# Predictions of a model fitted to DFT for possibly hypothetical materials (not calculations)

We ran ML-r2SCAN on monoclinic Al4 Ca2 O11 Sc2 in Cm, monoclinic and found that its cohesive energy is 6.46 eV/atom.
We ran ML-r2SCAN on CoGe3 in Cmmm and found that its cohesive energy is 3.98 eV/atom.
We ran ML-r2SCAN on rhombohedral As1 Ge1 O2 in R-3m, rhombohedral and found that its cohesive energy is 4.11 eV/atom.
We ran ML-r2SCAN on Sc6Pt2O in P21/c and found that its cohesive energy is 5.68 eV/atom.
When monoclinic As2 O5 Pb2 in C2/m, monoclinic is calculated with ML-r2SCAN+rVV10, the cohesive energy is 4.30 eV/atom.
We ran ML-r2SCAN on orthorhombic Al1 Au1 Ca1 O4 in P212121, orthorhombic and found that its cohesive energy is 5.18 eV/atom.
When monoclinic P3 Rh4 S12 Sb1 Se4 in C2/m, monoclinic is calculated with ML-r2SCAN+rVV10, the cohesive energy is 3.91 eV/atom.
We ran ML-r2SCAN on orthorhombic Ca1 Ga7 Zn5 in Imm2, orthorhombic and found that its cohesive energy is 2.33 eV/atom.
When orthorhombic Ge1 O14 S2 Si7 in P2221, orthorhombic is calculated with ML-r2SCAN, the cohesive energy is 5.99 eV/atom.
We ran ML-r2SCAN+rVV10 on trigonal As2 Ir2 Sr1 in P3221, trigonal and found that its cohesive energy is 5.37 eV/atom.
When orthorhombic Ba1 Rh2 Se4 in Pmmn, orthorhombic is calculated with ML-r2SCAN, the cohesive energy is 4.31 eV/atom.
When tetragonal Re1 Si8 in I4/mmm, tetragonal is calculated with ML-r2SCAN, the cohesive energy is 4.84 eV/atom.